Surrogate-model predictions

{"compound": "cubic Yb(110)/α-Co2Si(100) interface", "method": "surrogate r²SCAN+rVV10", "interfacial work of separation [J m-2]": 3.03}